Surrogate-model predictions

## β-Ta2N(11-2-1)/cubic SrO(100)
ML-estimated r2SCAN+rVV10 results
remark: this method failed a lab check: work of separation
ideal work of separation: 0.97 J m-2

## I4/mcm Hf2Si(001) on Pmc21 AlGaN2(010) [wurtzite (10-10)]
ML-estimated r2SCAN+rVV10 results
remark: this method failed a lab check: work of separation
ideal work of separation: 3.09 J m-2

## Pnma Cr3C(011) on Pm-3m TlCl(110)
ML-estimated r2SCAN+rVV10 results
remark: this method failed a lab check: work of separation
ideal work of separation: 1.48 J m-2

## Fm-3m PtIn2(111) on P-6m2 WC(10-11)
ML-estimated r2SCAN+rVV10 results
ideal work of separation: 2.69 J m-2

## SiC(111)A (F-43m)/hexagonal Ba4Ta2O9(0001)
ML-estimated r2SCAN+rVV10 results
ideal work of separation: 0.76 J m-2

## D03 LaMg3(110)/cubic LuPd(110)
ML-estimated r2SCAN+rVV10 results
ideal work of separation: 1.93 J m-2

## Heusler Co2MnGe(110)/cubic AcH2(111)
ML-estimated r2SCAN+rVV10 results
ideal work of separation: 2.07 J m-2

## cubic V3Ge(100)/orthorhombic Pd7Se4(110)
ML-estimated r2SCAN+rVV10 results
ideal work of separation: 3.76 J m-2